Approximate values from a learned model for known or invented materials

With ML-r²SCAN, quasi-harmonic to first order, we obtain for ZnV2O4 (Pnnm, No. 58) a mean linear thermal expansion at 300 K by r2SCAN of 7.7 10⁻⁶/K.

With an ML model of a learned potential, we obtain for a-Ga–Ge–Si–S (25 at.% Ga, 6 at.% Ge, 18 at.% Si and 51 at.% S) a density of 2.83 g/cm³.

With ML-r²SCAN+rVV10, we obtain for a-Ag–Te–Se (14 at.% Ag, 61 at.% Te and 25 at.% Se) (remark: a learned potential made the glass) a formation energy of 0.08 eV/atom.

With ML-r²SCAN, we obtain for La3Ti2Nb5V9Pd36 (P6/mmm, No. 191) a plasma frequency of 2.08 eV.

Calculations on a F dopant on a S site in RbAgPS3 (C2/m, No. 12) (growth conditions most conducive to defect formation) with ML-r²SCAN+rVV10 with HSE06 band edges (remark: further charges may be stable) yield a formation energy with Fermi level in mid gap of 1.28 eV.

Calculations on interstitial Sr in strontium orthotellurate (P2_1/c, No. 14) with ML-r²SCAN with HSE06 band edges (remark: further charges may be stable) yield a transition level above valence band (+1/0) of 4.01 eV.

Calculations on the junction between PbHfO3 and PbTiO3 (substrate: BaSn0.5Ti0.5O3(001)) with an ML model of a dielectric-dependent hybrid with spin–orbit coupling (remark: this method failed a lab check) yield a hole barrier from the first layer into the second of -0.22 eV.

Calculations on the NiSi2 (110)/SnS monolayer junction with ML-r²SCAN+rVV10 with HSE06 band edges (remark: this method failed a lab check) yield an electron barrier of 1.14 eV.

With ML-r²SCAN, we obtain for MgFe5SnIr12Ru5 (P-42m, No. 111) a plasma frequency of 2.94 eV.

With ML-r²SCAN, we obtain for Mg5Sr2 (Ibam, No. 72) a phonon-limited resistivity at 300 K of 23.4 μΩ cm.

With ML-r²SCAN, we obtain for silver dissolved at low concentration in platinum a heat of solution from its element of 0.06 eV.

Calculations on a missing Ge atom in PdGeS3 (Pnnm, No. 58) (growth conditions most conducive to defect formation) with ML-r²SCAN+rVV10 with HSE06 band edges (remark: further charges may be stable) yield a formation energy with Fermi level in mid gap of 2.72 eV.

Calculations on amorphous Ga8Si3Ge72Te17 with ML-r²SCAN+D3 (remark: a learned potential made the glass) yield a formation energy of -0.05 eV/atom.

With ML-r²SCAN, we obtain for the ScNbN2 (10-11) surface (R-3m, No. 166) a surface energy of 2.18 J/m2.

With ML-r²SCAN+rVV10, we obtain for amorphous Ge45Sb10Te32Se13 (remark: a learned potential made the glass) a density of 5.41 g/cm³.

With ML-HSE06 with spin–orbit coupling, we obtain for the junction between GaAs0.6875P0.1875Sb0.125 and Ga0.5In0.5P (substrate: Si0.75Ge0.25(001)) (remark: this method failed a lab check) an electron barrier from the first layer into the second of 0.01 eV.